Estimated by a model fitted to DFT

Formula  Symmetry  Case  Method  Result
2H-AlN  -  Fe_Al-Ga_Al pair  ML-HSE06  binding energy for all-neutral constituents -0.02 eV
baddeleyite-type HfO2  -  Si substituting for O with an interstitial O atom as its nearest neighbour  surrogate HSE06  binding energy with pair and constituents neutral 4.32 eV
ZrN  Fm-3m  Nb migration by the vacancy mechanism, rock-salt, on Zr's site, paired with a vacancy of Zr  ML-r2SCAN  migration barrier 4.43 eV
β-Ga2O3  -  C_O bound to a nearest-neighbour O vacancy in the +2 charge state  ML-predicted HSE06  long-range migration barrier 2.35 eV